Task: estimate the ML-r2SCAN+rVV10 with HSE06 band edges result for monoclinic vanadium pentoxide (001) with a cubic zinc sulfide (110) overlayer.
Answer: conduction offset (film less substrate) 2.79 eV

Task: estimate the ML-r2SCAN+rVV10 with HSE06 band edges result for P-3m1 MgBr2(0001) on P63mc CdSe(10-10).
Answer: conduction offset (film less substrate) 2.18 eV

Task: estimate the ML-r2SCAN+rVV10 with HSE06 band edges result for tetragonal Sr4P2O(001) with an orthorhombic iron diarsenide (010) overlayer.
Answer: conduction offset (film less substrate) -0.62 eV

Q: What does ML-r2SCAN+rVV10 with HSE06 band edges give for tetragonal calcium hydride iodide (001) with a tetragonal bismuth oxyiodide (001) overlayer?
A: The conduction offset (film less substrate) is -2.30 eV.

Task: estimate the ML-r2SCAN+rVV10 with HSE06 band edges result for cubic calcium sulfide (100) with a rhombohedral KErS2(10-14) overlayer (remark: 4f levels left out).
Answer: conduction offset (film less substrate) -0.13 eV

Task: estimate the ML-r2SCAN+rVV10 with HSE06 band edges result for silica(101) (P43212) with a trigonal gallium phosphate (0001) overlayer.
Answer: conduction offset (film less substrate) -1.03 eV

Task: estimate the ML-r2SCAN+rVV10 with HSE06 band edges result for hexagonal molybdenum disulfide (0001) with a tetragonal InGaP2(100) [zincblende (110)] overlayer.
Answer: conduction offset (film less substrate) 0.51 eV

Task: estimate the ML-r2SCAN+rVV10 with HSE06 band edges result for tetragonal Ba2OTe(001) with a cubic cadmium selenide (110) overlayer.
Answer: conduction offset (film less substrate) -1.24 eV

Task: estimate the ML-r2SCAN+rVV10 with HSE06 band edges result for orthorhombic ruthenium diarsenide (010) with an orthorhombic osmium diphosphide (010) overlayer, coincidence cell 2.
Answer: conduction offset (film less substrate) 0.12 eV

Q: What does ML-r2SCAN+rVV10 with HSE06 band edges give for tin selenide (100) (Pnma) with a cubic zinc sulfide (110) overlayer?
A: The conduction offset (film less substrate) is 0.82 eV.

Task: estimate the ML-r2SCAN+rVV10 with HSE06 band edges result for Fdd2 Sr3As4(110) on Cmcm Ta3N5(001).
Answer: conduction offset (film less substrate) 0.14 eV

Q: What does ML-r2SCAN+rVV10 with HSE06 band edges give for trigonal silica(10-11) with an orthorhombic lanthanum chromite (100) overlayer, coincidence cell 2?
A: The conduction offset (film less substrate) is -0.73 eV.

Q: What does ML-r2SCAN+rVV10 with HSE06 band edges give for P-421m BaTe3(001) on P-3m1 HfS2(0001)?
A: The conduction offset (film less substrate) is 0.01 eV.

Task: estimate the ML-r2SCAN+rVV10 with HSE06 band edges result for cubic gallium arsenide (110) with an orthorhombic zinc germanium nitride (010) overlayer.
Answer: conduction offset (film less substrate) 0.45 eV

Task: estimate the ML-r2SCAN+rVV10 with HSE06 band edges result for cubic barium stannate (100) with a cubic magnesium aluminate (110) overlayer.
Answer: conduction offset (film less substrate) 4.42 eV

Q: What does ML-r2SCAN+rVV10 with HSE06 band edges give for cubic aluminum antimonide (110) with a rhombohedral MgB9N(0001) overlayer?
A: The conduction offset (film less substrate) is 0.14 eV.